Estimates, from a fitted model

# ML-estimated bandgap [eV]; ML-estimated volume per atom [Å^3]
Cr0.27Cl0.73O2 2.78, 16.19
YbV2PO8 2.52, 12.19
K0.98Rb0.02GdZnS3 3.55, 24.6
Sn0.47Al0.53O2 4.71, 10.30
Al6 Ge1 Te5 1.73, 27.9
Cd3 I2 O2 2.72, 23.3
Ba0.97Eu0.03Se3 1.54, 28.4
Cs2SnBr3.37Cl2.63 3.52, 33.7
Cs1 Li3 Pr2 Te5 1.52, 32.2
Ag2 Ba1 Sn1 Te6 Zn2 0.76, 30.1
Rb1.8K0.2Te (Fm-3m) 2.63, 49.1
Br1 Cl1 Cu3 Te2 1.16, 23.5
Zn0.24Ca2.76O4 4.69, 13.48
As3 K1 Si2 1.34, 25.6
Sn0.92Co0.08O2 3.58, 11.72
Cl4 Hg1 Li2 4.27, 22.1
Nb1 O4 Re1 1.03, 11.30
Hf1 N2 Zn1 2.69, 12.16
La4Ir6O19 0.17, 12.71
Ni10 O24 P6 S1 4.18, 10.87
Al0.33CuIn0.67S2 1.92, 20.2
TbCu2.92Ag0.08Te3 0.41, 23.4
Ba2 Cu1 O2 Rb2 S2 2.12, 25.6
RbTbSe1.92S0.08 2.92, 30.4
cobalt phosphoselenide 0.43, 14.77
La2Ga0.33Sb0.94Bi0.06S5 1.82, 24.2
Cs3Sb0.1Bi1.9Cl9 3.08, 33.6
Ca1 La1 O4 Y1 5.44, 14.93
InHg4As1.55Br4.45 2.10, 29.7
Na2H12PtC4N4O8 3.54, 9.95
Ba0.8Eu0.2I2 3.51, 43.6
MgSe0.85S0.15 4.33, 20.1